Estimates from a network trained on simulations for real and hypothetical materials:

Task: estimate the ML-r2SCAN meta-GGA result for a (311)-oriented surface of cubic Na3B7O12 in F-43c (from the bulk band edges).
Answer: ionisation energy 6.9 eV

Q: What does ML-HSE06 hybrid DFT give for a (10-10)-oriented surface of hexagonal La3BeAlS7 in P6_3 (from the bulk band edges)?
A: The ionisation energy is 5.8 eV.

Task: estimate the ML-r2SCAN+rVV10 result for a (130)-oriented surface of orthorhombic BaYAgSe2O in Cmcm (from the bulk band edges).
Answer: ionisation energy 4.3 eV

Task: estimate the ML-r2SCAN meta-GGA result for a (10-10)-oriented surface of hexagonal MgO in P6_3mc (from the bulk band edges).
Answer: ionisation energy 6.0 eV

Task: estimate the ML-r2SCAN meta-GGA result for a (110)-oriented surface of monoclinic Bi2MgSnO6 in P2_1/c (from the bulk band edges).
Answer: ionisation energy 5.8 eV

Task: estimate the ML-r2SCAN meta-GGA result for the (11-23) surface of K3ZnH4SeF7 in R3m (from the bulk band edges).
Answer: ionisation energy 5.4 eV

Task: estimate the ML-r2SCAN+U result for a (11-1)-oriented surface of monoclinic Mo2Si2O7 in P2_1/c (from the bulk band edges).
Answer: ionisation energy 6.1 eV

Task: estimate the ML-HSE06 hybrid DFT result for the (010) surface of BaFe2(TeO3)4 in P2/c (from the bulk band edges).
Answer: ionisation energy 6.9 eV